Calculated results with some random noise added

HfZrO4 [Pc], interstitial hydrogen, an ordered alloy by approximate HSE06 => +1/-1 charge-state transition energy above the VBM 4.24 eV